Estimates, from a fitted model

Columns: ML-estimated compression modulus [gigapascals]; ML-estimated melting point [kelvin]; ML-estimated thermal conductivity [W/(m K)]; ML-estimated Young's modulus [GPa]; ML-estimated Debye temperature θ_D [K]
CdCaSi2O6 = 108 1700 4.31 145 518
Be2SrCs2F8 = 31.5 930 1.02 39.5 255
NiVSm2O6 = 166 2000 2.17 180 429
La2Sn0.98In0.02Pd2 = 72 1500 10.2 75 203
ZnLiF3 = 79 1000 3.65 97 464
V2S3 = 88 1500 3.06 123 412
Nd2V3Ga3Sn2O19 = 103 1500 2.80 117 405
BiCI = 20.9 690 2.03 26.3 125
BaSe0.9S0.1 = 41.9 2000 3.05 58 208
Si2BiHO6 = 53 1100 1.84 88 373
WSc6Se12 = 57 1500 1.68 71 250
Al2SeO6H2 = 71 1000 3.15 126 547
Al2BaPr2O7 = 154 2000 3.09 233 521
Pb0.4Zn0.6Cl2 = 24.9 640 0.69 25.5 169
Pb2Cu2Dy = 72 1100 23.8 74 187
Co1.2Sc1.8SbO6 (No. 146) = 176 2000 4.35 206 543